Surrogate-model predictions

| Formula | System | Theory | Binding energy (positive if they attract) (As_Hf(-3) + La_Hf(-1) → As_Hf–La_Hf(-4)) [eV] |
|---|---|---|---|
| monoclinic HfO2 | complex of As in place of one Hf atom and a La_Hf substitution | ML-predicted HSE06 | -0.19 |